Surrogate-model predictions for real and hypothetical materials (not simulated directly).

Within ML-r2SCAN, the Mo3Ru–Al2O3 interface (remark: a learned potential made the glass) is found to have a unrelaxed work of separation of 2.28 J/m².

the crystalline Ta3LaN4–Al2O3 interface, with 7 O/nm² at the interface was studied in ML-r2SCAN (remark: a learned potential made the glass), where its unrelaxed work of separation equals 3.57 J/m².

Within ML-r2SCAN, the Ir3Al–HfSiO4 interface (remark: a learned potential made the glass) is found to have a unrelaxed work of separation of 1.42 J/m².

Within ML-r2SCAN, the Os3Sb–Al2O3 interface (remark: a learned potential made the glass) is found to have a unrelaxed work of separation of 0.28 J/m².